Li4CoFeS4 (P1) by ML-r²SCAN+rVV10 (remark: without LO-TO splitting) → highest-frequency Γ mode without LO–TO splitting 415 cm^-1
Sn6H3Cl2NTl (P21/c), N vacancy by ML-hybrid DFT (HSE06) (remark: further charges may be stable) → charge-state transition level (1+/0) referenced to the VBM 0.5 eV